Machine-learning estimates, not calculations

According to estimated r2SCAN+rVV10, Nb3Sn(100) (Pm-3n)/Mg(0001) (P63/mmc) has an interfacial work of separation of 2.06 J/m2.
According to estimated r2SCAN+rVV10, SrMg2Bi2(0001) (P-3m1)/InP(110) (F-43m) has an interfacial work of separation of 0.85 J/m2.
According to estimated r2SCAN+rVV10, F-43m GaSb(110) on Fm-3m CdF2(110) has an interfacial work of separation of 0.65 J/m2.
According to estimated r2SCAN+rVV10, MoP(0001) (P-6m2)/YbHg(111) (Pm-3m) has an interfacial work of separation of 2.91 J/m2.
According to estimated r2SCAN+rVV10, Ir2P(100) (Fm-3m)/BaMoO4(001) (I41/a) (remark: this method failed a lab check: work of separation) has an interfacial work of separation of 1.08 J/m2.
According to estimated r2SCAN+rVV10, CdS(0001)A (P63mc)/LaOF(101) (P4/nmm) has an interfacial work of separation of 0.83 J/m2.
At the estimated r2SCAN+rVV10 level, Fm-3m YB12(100) on Im-3m V(110) shows an interfacial work of separation of 5.05 J/m2.
At the estimated r2SCAN+rVV10 level, YSi(001) (Cmcm)/TaRu(101) (P4/mmm) shows an interfacial work of separation of 2.88 J/m2.